At the ML-r²SCAN level, tetragonal Ba3O(CO4) [I4/mcm, tetragonal] shows a cohesion energy of 5.75 eV/atom.
At the ML-r2SCAN+rVV10 level, trigonal In2SbTe2 [P-3m1, trigonal] shows a cohesion energy of 2.92 eV/atom.
According to ML-r²SCAN, tetragonal Sc9TiAl6Zn12 [P4/nmm, tetragonal] has a cohesion energy of 3.26 eV/atom.
At the ML-r²SCAN level, LaMgCr4 [F-43m] shows a cohesion energy of 3.14 eV/atom.
According to ML-r²SCAN, orthorhombic Np2Se3 [Pmc21, orthorhombic] has a cohesion energy of 5.21 eV/atom.
At the ML-r²SCAN level, monoclinic Rb2Sc2B2TeS10 [P21/c, monoclinic] shows a cohesion energy of 4.32 eV/atom.
According to ML-r²SCAN, orthorhombic Co3Nb3B4 [Amm2, orthorhombic] has a cohesion energy of 6.39 eV/atom.
According to ML-r2SCAN+rVV10, monoclinic YCrBr6 [C2, monoclinic] has a cohesion energy of 3.67 eV/atom.
According to ML-r2SCAN+rVV10, rhombohedral KIn5Sb5 [R-3m, rhombohedral] has a cohesion energy of 2.76 eV/atom.
At the ML-r2SCAN+rVV10 level, tetragonal Sb2SiS6 [P-4, tetragonal] shows a cohesion energy of 3.58 eV/atom.
At the ML-r²SCAN level, cubic Zr(CN2)2 [Pn-3m, cubic] shows a cohesion energy of 6.14 eV/atom.
At the ML-r²SCAN level, monoclinic Mn3HfPd6 [Cm, monoclinic] shows a cohesion energy of 4.64 eV/atom.